Estimates for ideal, clean interfaces

| crystal | theory | remark | W<sub>sep</sub> [J/m²] |
|---|---|---|---|
| B2 SmRh(110)/fcc Cu(100) | surrogate r2SCAN+rVV10 | - | 2.96 |
| monoclinic Pd<sub>7</sub>Se<sub>2</sub>(001)/tetragonal GeO<sub>2</sub>(100) | surrogate r2SCAN+rVV10 | this method failed a lab check: work of separation | 0.64 |
| L12 PaIr<sub>3</sub>(110)/cubic Co<sub>2</sub>MnGa(110) | surrogate r2SCAN+rVV10 | - | 4.87 |
| hexagonal Be(10-11)/hexagonal Ta<sub>3</sub>AlC<sub>2</sub>(0001) | surrogate r2SCAN+rVV10 | - | 4.68 |
| K(110) in contact with MgB-terminated MgB<sub>2</sub>(10−14) | surrogate r2SCAN+rVV10 | this method has passed no lab check, and failed one on pairs that react | 0.88 |
| cubic SrSe(100)/rhombohedral Bi<sub>2</sub>Te<sub>3</sub>(0001) | surrogate r2SCAN+rVV10 | - | 0.31 |
| Pm-3m YPd3(110) on Pnma LaScO3(100) | surrogate r2SCAN+rVV10 | this method failed a lab check: work of separation | 2.03 |
| P63/mmc CrSb(10-10) on P-3m1 Er2O2Se(0001) | surrogate r2SCAN+rVV10 | this method failed a lab check: work of separation | 0.86 |
| cubic Ca(100)/tetragonal LiOH(001) | surrogate r2SCAN+rVV10 | this method failed a lab check: work of separation | 0.56 |
| Fm-3m Co2FeSi(100) on I-4 Cu2ZnSnS4(100) | surrogate r2SCAN+rVV10 | this method failed a lab check: work of separation | 2.45 |
| Pm-3m BaSnO3(110) on P-3m1 BaMg2Bi2(0001) | surrogate r2SCAN+rVV10 | - | 1.24 |
| I4/mmm NbPd3(001) on P6/mmm LaCu2(0001) | surrogate r2SCAN+rVV10 | - | 3.45 |
| Tl(0001) in contact with Sn-terminated Zr<sub>2</sub>SnC(0001) | surrogate r2SCAN+rVV10 | this method has passed no lab check, and failed one on pairs that react | 1.37 |
| orthorhombic TiSi(001)/orthorhombic Sc<sub>2</sub>Te<sub>3</sub>(001) | surrogate r2SCAN+rVV10 | this method failed a lab check: work of separation | 0.88 |
| tetragonal TaTe<sub>4</sub>(100)/tetragonal BAsO<sub>4</sub>(100) | surrogate r2SCAN+rVV10 | this method failed a lab check: work of separation | 0.25 |
| orthorhombic WP<sub>2</sub>(010)/cubic MgPd(110) | surrogate r2SCAN+rVV10 | - | 1.9 |